Machine-learning estimates, not calculations

| formula | space group | case | theory | remark | result |
|---|---|---|---|---|---|
| wurtzite aluminium nitride | P63mc, No. 186 | Ge–Fe defect pair (Ge_{Al}–Fe_{i}) | ML-estimated DFT-HSE06 | shallow levels aren't counted | charge-state transition level (+3/+2) referenced to the VBM 0.53 eV |
| diamond-cubic germanium | Fd-3m, No. 227 | In–Cr defect pair (In_{Ge}–Cr_{i}) | surrogate DFT-HSE06 | shallow levels aren't counted | charge-state transition level (+1/0) referenced to the VBM 0.41 eV |